Machine-learning estimates for possibly hypothetical materials:

We ran ML-r2SCAN+rVV10 with HSE06 band edges on the monolayer GaSe/Rh (110) interface (remark: this method failed a lab check) and found that its electron barrier is 1.02 eV.